Calculated results with some random noise added

According to approximate HSE06, Ga on Al's site next to a vacancy of Al in α-Al2O3 (space group R-3c) (remark: Ga_Al–v_Al can rearrange into a lower defect; v_Al can rearrange into a lower defect) has an E_b for Ga_Al⁰ + V_Al²⁻ → (Ga_Al–V_Al)²⁻ (> 0 is attractive) of 0.3 eV.